At the ML-r2SCAN+rVV10 level, Bi2OSe2 (P4/nmm) shows a shear modulus of 26.0 GPa.
At the ML-DFT (PBEsol) level, Co2RuB3 (P6_3/mmc) shows a shear modulus of 134 GPa.
At the ML-r2SCAN meta-GGA level, MnPt (Pmma) shows a shear modulus of 83 GPa.
According to ML-r2SCAN meta-GGA, CuAg3P6Pt16 (Immm) has a shear modulus of 53 GPa.